Machine-learning estimates, not calculations

{"compound": "α-quartz SiO2", "system": "Zn on the Si sublattice immediately neighbouring substitutional As on the Si site", "method": "estimated HSE06", "complex binding energy, As_Si(-1) + Zn_Si(-2) → As_Si–Zn_Si(-3) [eV]": -1.37}